Output of a DFT surrogate for known or invented materials.

monolayer SnS2 on ZrSiSe by ML-r2SCAN+rVV10 with HSE06 band edges (remark: this method failed a lab check) -> n-type SBH 0.28 eV